In place of calculations or measurements, all entries below give a machine-learned model's estimate of what the named method would yield. Some random noise has been added.

Based on ML-predicted r2SCAN meta-GGA, the segregation energy (minimum dopant energy over interface sites minus its energy within the semiconductor) for Bi on a host lattice site in the interfacial region of BaSi$_{6}$ (relaxed from COD 8103027)/Si(001) (remark: an idealized interface) is estimated at -1.9 eV.
What does ML-predicted r2SCAN+rVV10 give for the work of separation (relaxed, with the impurity staying on whichever surface gives the lower energy) of Ru(0001)/SnO$_{2}$(110) (rutile type) with 1/3 ML of F between film and substrate (remark: this method failed a lab check: a work of adhesion's change between two substrates)? 2.21 J m⁻².
This section concerns a film of V(110) on NaF(001) (rock salt type) with 3.2e14 atoms/cm² of Al at the interface (remark: this method failed a lab check: a work of adhesion's change between two substrates), whose relaxed film-substrate work of separation in ML-predicted r2SCAN+rVV10 is 0.62 J m⁻².
Q: What is the ML-predicted r2SCAN+rVV10 relaxed work of separation (impurity left on the energetically preferred surface) for an interface holding H at an areal density of 11.0 nm^-2 between Sn(100) and VC(110) (rock salt type) (remark: this method has passed no lab check, and failed one on pairs that react)? A: 0.76 J m⁻².
Using ML-predicted HSE06 hybrid DFT, we find that the pair binding energy for neutral pair from neutral constituents (> 0 is attractive) for P on B's site next to Si on As's site in cubic BAs (F-43m) is about 3.1 eV.
Modelling the Ga_Si substitutional defect at the Hf$_{5}$Ga$_{3}$/SiGe(001) interface (remark: an idealized interface) with ML-predicted r2SCAN meta-GGA, one finds that the interfacial segregation energy is about -0.9 eV.
